Values estimated by a neural network for known or invented materials (not first-principles results):

Crystal & Space group & System & Theory & Work function Φ [eV] \\
\hline
Fe$_{12}$CN$_{2}$ & P312, no. 149 & (11$\bar{2}$1) face & ML-DFT-r2SCAN & 4.6 \\
Ca$_{3}$Ag$_{2}$ & R$\bar{3}$, no. 148 & (10$\bar{1}$1) face & ML-DFT-r2SCAN & 2.9 \\
SnZn$_{3}$ & Pm$\bar{3}$m, no. 221 & (211) face & ML-DFT-r2SCAN & 4.3 \\
VNbN & P4/nmm, no. 129 & (001) face & ML-DFT-r2SCAN & 3.0 \\
Ta$_{2}$V$_{3}$Si & R$\bar{3}$m, no. 166 & (10$\bar{1}$1) face & ML-DFT-r2SCAN & 3.9 \\
ordered Sr$_{1.25}$Ca$_{3.75}$Pb$_{3}$ & C2/m, no. 12 & (11$\bar{1}$) face & ML-DFT-PBEsol & 3.1 \\
Ir$_{3}$Rh$_{2}$ & P$\bar{3}$m1, no. 164 & (0001) face & ML-DFT (LDA) & 5.6 \\
PtW$_{4}$P$_{3}$ & I4/mcm, no. 140 & (321) face & ML-DFT-r2SCAN & 4.7 \\